Within ML-r2SCAN, Ba$_{8}$Th$_{3}$Fe$_{4}$P$_{36}$ (#2) is found to have a low-frequency dielectric constant of 21.2.
C$_{35}$H$_{24}$Cu$_{2}$N$_{2}$O$_{14}$ (#2) was studied in ML-r2SCAN+rVV10, where its formation energy from the elements equals -0.33 eV per atom.
Cu$_{2}$BeSnSe$_{4}$ (#3) was studied in ML-r2SCAN, where its hole mass equals 0.69 mₑ.
Within ML-r2SCAN, crystalline Ta3MoN4 on amorphous ZrO2 (remark: a learned potential made the glass) is found to have a rigid work of separation of 1.45 J/m2.
ScZr$_{4}$N$_{4}$ (#12) was studied in ML-r2SCAN, where its shear modulus of elasticity equals 126 GPa.
Within ML-r2SCAN+rVV10, bilayer CdNiS4 (remark: this method failed a lab check) is found to have a separation work of 0.450 J/m2.
Ag$_{2}$NO$_{3}$F (#1) was studied in ML-r2SCAN (remark: without LO-TO splitting), where its highest Γ-point phonon frequency equals 1414 cm-1.
non-crystalline Si$_{11}$As$_{32}$Sb$_{30}$Se$_{27}$ was studied in ML-r2SCAN+rVV10 (remark: a learned potential made the glass), where its mass density equals 4.87 g/cc.
Within ML-r2SCAN, Ba$_{2}$Pt$_{7}$In$_{12}$ (#174) is found to have a predicted band gap E$_{g}$ of 0.00 eV.
Within ML-HSE06, Li$_{2}$BeGeS$_{4}$ (#82) is found to have a predicted band gap E$_{g}$ of 3.77 eV.
Within ML-r2SCAN, the Cu(Be) alloy at 850 K is found to have a free energy change per solute atom on segregation from the bulk to grain boundaries of -0.40 eV.
C$_{15}$H$_{14}$ClN$_{5}$O$_{4}$ (#15) was studied in ML-r2SCAN+rVV10, where its predicted band gap E$_{g}$ equals 2.46 eV.
Within ML-r2SCAN+rVV10, amorphous Nb56Si32Ti12 oxide (remark: a learned potential made the glass) is found to have a mass density of 3.51 g/cc.
SrPt2SnSi (P4/nmm) was studied in ML-r2SCAN, where its plasma frequency equals 4.84 eV.
CsInCu$_{2}$S$_{2}$ (#12) was studied in ML-r2SCAN+rVV10, where its average electron effective mass equals 0.51 mₑ.
Within ML-r2SCAN, crystalline W$_{3}$MoN$_{4}$ deposited on amorphous Al$_{2}$O$_{3}$, interfacial oxygen 7 nm⁻² (remark: a learned potential made the glass) is found to have a rigid work of separation of 3.07 J/m2.